crystal  symmetry  system  method  result
Rh3Pt  P-421c, tetragonal  (102)-oriented surface  ML-BEEF-vdW, on RPBE's structures  H adsorption energy (BEEF-vdW) -0.44 eV
CuLi3S2  Ibam, orthorhombic  (121)-oriented surface  an ML model of the study of adsorption in HSE06 (starting from r²SCAN's structures)  OH adsorption energy (HSE06) 0.74 eV
TmZn4Ga8  P31m  (0001) surface  ML-r2SCAN  meta-GGA (r2SCAN) adsorption energy for *F -0.88 eV
ZnCaO2  Pnma, orthorhombic  (101)-oriented surface  ML-RPBE  DFT-RPBE adsorption energy E_ads of O 2.39 eV
Fe8Zr5Hf5B2  R-3m, rhombohedral  (10-110)-oriented surface  ML-r2SCAN  meta-GGA (r2SCAN) adsorption energy for *F -2.82 eV
SnRh2Sc  Fm-3m, cubic  (110)-oriented surface  ML-RPBE  DFT-RPBE adsorption energy E_ads of O -0.46 eV
Ag3Mg4Ge  Pmc21, orthorhombic  (100)-oriented surface  ML-RPBE  DFT-RPBE adsorption energy E_ads of H -0.05 eV
CdCuTl2Cl6  I4/m, tetragonal  (001)-oriented surface  an ML model of the study of adsorption in HSE06 (starting from r²SCAN+rVV10's structures)  CO adsorption energy (HSE06) -0.01 eV